Predictions of a model fitted to DFT for real and hypothetical materials (not first-principles results)

ML-r2SCAN+rVV10 with HSE06 band edges run on SnLi2Te2S (#36), Li vacancy, in the growth that favours it most (remark: further charges may be stable) finished: formation energy with the Fermi level at midgap = 0.75 eV
ML-DFT-HSE06 run on RuTiYSr3O9 (#156) finished: predicted electronic band gap = 2.32 eV
ML-DFT-r2SCAN run on InAgSeS (#24) finished: formation energy per atom = -0.55 eV/atom
ML-r2SCAN+rVV10 run on bilayer GeO (remark: this method failed a lab check) finished: reversible work of separation per unit interface area = 0.439 J m⁻²
an ML model of a dielectric-dependent hybrid + spin-orbit coupling run on Ag0.5K0.5SbO3/AgSb0.75Ta0.25O3 heterostructure (substrate: NdGaTe3(001)) (remark: this method failed a lab check) finished: CBM of the second layer relative to the first layer = 0.87 eV
ML-DFT-r2SCAN run on Al3IrMo(100) surface (#221) finished: work function φ = 4.07 eV
ML-DFT-r2SCAN run on SnGeTeSe (#8) finished: formation energy per atom = -0.21 eV/atom
ML-DFT-r2SCAN run on CaZn2Al2Sb2 (P-6m2) finished: electron-phonon resistivity at 300 K = 45.0 μΩ-cm
ML-r2SCAN+rVV10 with HSE06 band edges run on monolayer ZrNCl on TiN(110) (remark: this method failed a lab check) finished: Ec − EF at the interface = -0.17 eV
ML-DFT-HSE06 run on MnWS4 (#187), S vacancy (remark: further charges may be stable) finished: (-/0) CTL above the VBM = 0.72 eV
ML-r2SCAN+rVV10 run on Au3ScSe4 (C2/m), neutral Se vacancy, Se-rich finished: E_f = 1.17 eV
ML-r2SCAN+rVV10 run on Bi-II, dilute limit of Ti doping finished: solution energy E_sol (elemental solute reference) = 0.83 eV
ML-DFT-r2SCAN run on Ta6In2C (Fm-3m) finished: incompressibility = 195 GPa
ML-DFT-HSE06 run on LaCuTeSe (P21/c), interstitial Se (remark: further charges may be stable) finished: (0/+) CTL above the VBM = 0.03 eV
ML-r2SCAN+rVV10 run on amorphous Al43Hf38Ti19 oxide (remark: a learned potential made the glass) finished: density = 6.14 g/cm^3
ML-r2SCAN+rVV10 run on monolayer HfS2 on Ag(111) finished: work of adhesion W_adh for rigid separation = 0.74 J m⁻²
ML-r2SCAN+rVV10 with HSE06 band edges run on monolayer PtS2 on Cu(110) (remark: this method failed a lab check) finished: Ec − EF at the interface = 0.99 eV
ML-DFT-r2SCAN run on WB (#63) finished: average linear thermal expansivity at T = 300 K = 5.7 10⁻⁶/K
ML-r2SCANh run on Ca3SO6 (#146) (remark: without LO-TO splitting) finished: highest-frequency Γ mode without LO–TO splitting = 839 1/cm
ML-DFT-r2SCAN run on Ti3C2As (#194) finished: shear modulus = 105 GPa
ML-DFT-r2SCAN run on Tb2O3 (#82), at 300 K finished: κ_lat without phonon-isotope scattering = 5.1 W/(m K)
ML-r2SCAN+rVV10 run on amorphous Te64Si24Ge12 oxide (remark: a learned potential made the glass) finished: elastic modulus = 50.4 GPa
an ML model of a learned potential run on Y0.65Mg0.16Ti0.1Si0.09O1.52 glass finished: density = 4.56 g/cm^3
ML-DFT-HSE06 run on C5H5N5O5 (#15) finished: predicted electronic band gap = 5.02 eV
ML-DFT-r2SCAN run on amorphous As82Ta18 oxynitride with 36% N (remark: a learned potential made the glass) finished: formation energy = -1.46 eV/atom
an ML model of the study of adsorption in HSE06+D4 (starting from r2SCAN's structures) run on NiFr2P2(130) surface (#63) finished: ΔE_ads of F (HSE06-D4) = -1.50 eV
ML-r2SCAN+rVV10 run on Hf-terminated orthorhombic perovskite-type SrHfO3 (101)/Y (0001) interface (remark: this method failed a lab check) finished: interfacial cleavage energy = 1.88 J m⁻²
ML-r2SCAN with HSE06 band edges run on YIr2 on Si(111) (remark: this method failed a lab check) finished: Ec − EF at the interface = 0.54 eV
ML-r2SCAN+rVV10 with HSE06 band edges run on monolayer Bi2Se3 on TaC(100) (remark: this method failed a lab check) finished: Ec − EF at the interface = -0.89 eV
ML-DFT-r2SCAN run on Au2SnMn (#123) finished: shear modulus = 19.2 GPa
ML-r2SCAN+rVV10 run on PdBa3I2 (#71) finished: formation energy per atom = -1.27 eV/atom
ML-DFT-r2SCAN run on Mn6TeSO4 (#72) finished: average linear thermal expansivity at T = 300 K = 7.2 10⁻⁶/K